Surrogate-model predictions

- bixbyite In2O3 [Ia-3], Se in place of one O atom next to substitutional Zn on the In sublattice: surrogate HSE06 (remark: shallow levels aren't counted) thermodynamic charge transition level (+1/-1) from the valence band 1.89 eV